The following values are all machine-learning estimates of the named functional's results, rather than calculations or measurements. Some random noise has been added.

According to estimated HSE06, the binding energy for interstitial H as a nearest neighbour of the La-on-Sn substitution in SnO (P4/nmm) (remark: all defects neutral) equals 1.3 eV.
For an extra Co atom between lattice sites at the buried interface of Mg (hcp)-covered SiGe(110) (remark: an idealized interface), the estimated r2SCAN dopant segregation energy is -1.2 eV.
System: a complex of Al at a site normally held by Ti and an extra Ta atom between lattice sites at nearest-neighbour separation in SrTiO3 (I4/mcm) (remark: all defects neutral); functional: estimated HSE06; pair binding energy: 3.3 eV.
For the H_i defect at an interface site in the amorphous Ga2O3/Ge(001) stack (remark: an idealized interface; a learned potential made the glass), estimated r2SCAN gives the best-site segregation energy as -2.9 eV.
Estimated HSE06 predicts the complex binding energy (sum of the two neutral formation energies minus that of the neutral pair) for Ba substituting for Zr directly beside Au at an interstitial site in ZrO2 (P21/c) to be 2.11 eV.
Result for fluorite-type NiSi2(110) covered first with 1.29 ML of F and then with Bi(0001) (remark: this method has passed no lab check, and failed one on pairs that react), estimated r2SCAN+rVV10 level, relaxed film-substrate work of separation: 0.67 J/m².
With exchange and correlation described by estimated HSE06, the association energy (energy released on pairing, with all species neutral) for a defect pair in SiGe, ordered as zinc blende (the real alloy is random) with the W-on-Si substitution next to Li substituting for Si is 0.7 eV.
Our estimated r2SCAN+rVV10 estimate of the work of separation for CuAu(101) in contact with TaSi2(11-21) (C40 structure) across an interface containing F at 0.56 monolayer coverage (remark: this method has passed no lab check, and failed one on pairs that react) is about 0.6 J/m².
